{"compound": "MoN4Ti2Zn", "space_group": "#194", "method": "ML-r2SCAN", "bulk modulus B [GPa]": 259}
{"compound": "Al0.5Ga0.5As/In0.1875Ga0.8125As heterojunction, pseudomorphic on In0.5Ga0.5As(001)", "method": "ML-HSE06+SOC", "remark": "this method failed a lab check", "valence band step from In0.1875Ga0.8125As to Al0.5Ga0.5As [eV]": -0.22}
{"compound": "amorphous Se0.59Sb0.29Ag0.12", "method": "ML-r2SCAN+rVV10", "remark": "a learned potential made the glass", "formation energy per atom (E_form) [eV/atom]": -0.13}
{"compound": "Al0.5Ga0.5As/In0.1875Al0.8125As0.5P0.5 heterojunction, pseudomorphic on GaAs(110)", "method": "ML-HSE06+SOC", "remark": "this method failed a lab check", "conduction band step from Al0.5Ga0.5As to In0.1875Al0.8125As0.5P0.5 [eV]": -0.29}
{"compound": "amorphous Sb39Ga6Si8Se47", "method": "ML-r2SCAN+D3", "remark": "a learned potential made the glass", "formation energy per atom (ΔE_f) [eV/atom]": -0.20}
{"compound": "CaF48O6P6Sr2", "space_group": "#2", "method": "ML-r2SCAN and r2SCAN+rVV10", "optical dielectric constant": 1.92}
{"compound": "Al(111) on In2O3(01−12) (corundum structure)", "method": "ML-r2SCAN+rVV10", "remark": "this method failed a lab check", "separation work [J/m^2]": 1.93}
{"compound": "Nb3Ba/amorphous ZrO2 stack", "method": "ML-r2SCAN", "remark": "a learned potential made the glass", "unrelaxed work of separation [J/m^2]": 2.45}
{"compound": "Al12Ni13Sb6Si6Sr3Th2", "space_group": "#12", "method": "ML-r2SCAN", "predicted energy band gap [eV]": 0.00}
{"compound": "TiOs/GaP(110) Schottky contact", "method": "ML-r2SCAN with HSE06 band edges", "remark": "this method failed a lab check", "Schottky barrier height for electrons [eV]": 1.02}
{"compound": "NH4B3H8", "space_group": "Cmcm", "method": "ML-r2SCAN+rVV10", "predicted energy band gap [eV]": 6.32}
{"compound": "Al2Zn2Cu5", "space_group": "P-1", "method": "ML-r2SCAN", "modulus of elasticity in shear [GPa]": 48.4}
{"compound": "In5Sn3Hg2Sb3Se2", "space_group": "P2", "system": "(101) surface", "method": "ML-PBEsol", "E_vac − E_F [eV]": 4.36}
{"compound": "B-terminated Mo2B(001) (CuAl2 structure) covered by Pt(111)", "method": "ML-r2SCAN+rVV10", "remark": "this method failed a lab check", "separation work [J/m^2]": 4.52}
{"compound": "F31Ge16P", "space_group": "#1", "method": "ML-r2SCAN", "average electron effective mass [m0]": 3.8}
{"compound": "AgBaSeTe2Y", "space_group": "#2", "method": "ML-r2SCAN and r2SCAN+rVV10", "ε(0)": 15.0}
{"compound": "IrPPd", "space_group": "#216", "method": "ML-r2SCAN", "plasma frequency [eV]": 5.65}
{"compound": "amorphous La37Si30Ti22P11 oxide", "method": "ML-r2SCAN+rVV10", "remark": "a learned potential made the glass", "volumetric mass density [g/cc]": 4.37}
{"compound": "IrRh2Y6", "space_group": "#189", "system": "(21-30)-oriented surface", "method": "ML-r2SCAN", "r2SCAN E_ad(CH3) [eV]": -0.18}
{"compound": "ScCuS2", "space_group": "Pnma", "system": "neutral Cu vacancy, Cu-rich", "method": "ML-r2SCAN", "E_f [eV]": 0.55}
{"compound": "monolayer SnO in contact with Pd(100)", "method": "ML-r2SCAN+rVV10", "unrelaxed work of separation W_sep [J/m^2]": 2.52}
{"compound": "CaFr2Sb2Sr", "space_group": "#26", "method": "ML-r2SCAN+rVV10", "modulus of elasticity in shear [GPa]": 10.3}
{"compound": "In0.625Ga0.375As/In0.3125Al0.375Ga0.3125As on GaAs(001)", "method": "ML-HSE06+SOC", "remark": "this method failed a lab check", "conduction band step from In0.625Ga0.375As to In0.3125Al0.375Ga0.3125As [eV]": 0.55}
{"compound": "Zr-terminated CaZrO3(010) (orthorhombic perovskite structure) covered by Ta(110)", "method": "ML-r2SCAN+rVV10 with HSE06 band edges", "Schottky barrier height for electrons [eV]": 1.68}
{"compound": "amorphous Te0.57Ge0.28Se0.15", "method": "an ML model of a learned potential", "volumetric mass density [g/cc]": 5.06}
{"compound": "Hg0.3125Zn0.6875S0.625Se0.375/GaAs heterojunction, pseudomorphic on InP(001)", "method": "ML-HSE06+SOC", "remark": "this method failed a lab check", "conduction band step from Hg0.3125Zn0.6875S0.625Se0.375 to GaAs [eV]": 0.16}
{"compound": "Al8Hf3N12", "space_group": "#157", "system": "(0001)-oriented surface", "method": "an ML model of the study of adsorption in HSE06 (starting from r2SCAN+rVV10's structures)", "S adsorption energy (HSE06) [eV]": 0.06}
{"compound": "Gd3GaO6(110) grown on Ge(111)", "method": "ML-r2SCAN+rVV10 with HSE06 band edges", "remark": "4f levels left out", "valence band step from Ge to Gd3GaO6 [eV]": -3.26}
{"compound": "TiV3", "space_group": "#160", "method": "ML-r2SCAN", "intrinsic resistivity at 300 K [uOhm cm]": 172}
{"compound": "PtRu11O48", "space_group": "C2", "method": "ML-r2SCAN+rVV10", "bulk modulus B [GPa]": 16.7}
{"compound": "BeCdS2", "space_group": "#122", "system": "T = 300 K", "method": "ML-r2SCAN", "isotope-pure lattice thermal conductivity (LTC) [W/m·K]": 9.4}
{"compound": "largely disordered Zr3Al/amorphous HfO2 stack, with 7 interfacial O atoms per nm²", "method": "ML-r2SCAN", "remark": "a learned potential made the glass", "unrelaxed work of separation [J/m^2]": 3.24}